* Cu2ZnGeTe3S (Cm, #8), H_{i} center: an ML model of the study of a defect (r2SCAN+rVV10, against HSE06's band edges) (remark: further charges may be stable) defect's formation energy in mid-gap, under the growth that favours it 1.68 eV
* BiIn3S4 (Cc), interstitial K: an ML model of the study of a defect (r2SCAN+rVV10, against HSE06's band edges) (remark: further charges may be stable) defect's formation energy in mid-gap, under the growth that favours it 1.18 eV
* CuGa3As2Se2 (P-4m2), Cu vacancy, in the growth that favours it most: ML-r2SCAN with HSE06 band edges (remark: further charges may be stable) formation energy with Fermi level in mid gap 0.06 eV
* CdPrPSe (R3m, #160), P_{Se} center, in the growth limit that most favours this defect: ML-r2SCAN+rVV10 with HSE06 band edges (remark: further charges may be stable) formation energy with Fermi level in mid gap 0.23 eV
* ZrSiO4 (I4_1/a, #88), H_{i} center, in the growth limit that most favours this defect: ML-r2SCAN with HSE06 band edges (remark: further charges may be stable) formation energy with Fermi level in mid gap 1.35 eV
* InP (F-43m, #216), As_{P} center, in the growth limit that most favours this defect: ML-r2SCAN+rVV10 with HSE06 band edges (remark: further charges may be stable) formation energy with Fermi level in mid gap 0.03 eV
* Li5GaSe4 (Pbca, #61), Ga_{Li} center, in the growth limit that most favours this defect: ML-r2SCAN with HSE06 band edges (remark: further charges may be stable) formation energy with Fermi level in mid gap 1.23 eV
* Sr2Ge2Se5 (P2_1/c, #14), Cl_{Se} center, in the growth limit that most favours this defect: ML-r2SCAN+rVV10 with HSE06 band edges (remark: further charges may be stable) formation energy with Fermi level in mid gap 0.70 eV
* Mg6SeS5 (C2/m), Li on Mg's site, in the growth that favours it most: ML-r2SCAN with HSE06 band edges (remark: further charges may be stable) formation energy with Fermi level in mid gap -0.35 eV
* GaSb (F-43m, #216), H_{i} center, in the growth limit that most favours this defect: ML-r2SCAN+rVV10 with HSE06 band edges (remark: further charges may be stable) formation energy with Fermi level in mid gap 2.02 eV
* PdS (P4_2/m, #84), F_{S} center, in the growth limit that most favours this defect: ML-r2SCAN with HSE06 band edges (remark: further charges may be stable) formation energy with Fermi level in mid gap 0.09 eV
* BeZn2S3 (Fdd2), Cu on Be's site, in the growth that favours it most: ML-r2SCAN with HSE06 band edges (remark: further charges may be stable) formation energy with Fermi level in mid gap -0.14 eV